Task: estimate the ML-r2SCAN meta-GGA result for Ni3MgSi2(111) (space group #115).
Answer: surface energy 1.53 J/m2

Q: What does ML-r2SCAN meta-GGA give for the Ge(110)/ErAu2 interface?
A: The interface energy is 0.61 J/m².